Surrogate-model predictions

* monoclinic ZrO2 (space group P21/c, no. 14), pair made of a substitutional Hf impurity at the Zr site and a substitutional Be impurity at the Zr site (Hf(Zr)–Be(Zr)): ML-predicted HSE06 pairing energy (Be(Zr)^{2-} + Hf(Zr)^{0} -> (Be(Zr)-Hf(Zr))^{2-}, energy cost of separating the pair) 0.08 eV
* m-HfO2, pair made of an O self-interstitial and a Mn interstitial (O(i)–Mn(i)): ML-HSE06 pairing energy (Mn(i)^{0} + O(i)^{2-} -> (Mn(i)-O(i))^{2-}, energy cost of separating the pair) 0.33 eV
* α-Al2O3 (space group R-3c, no. 167), pair made of a Na interstitial and a substitutional Sn impurity at the Al site (Na(i)–Sn(Al)): ML-predicted HSE06 pairing energy (Sn(Al)^{1-} + Na(i)^{1+} -> (Sn(Al)-Na(i))^{0}, energy cost of separating the pair) 0.85 eV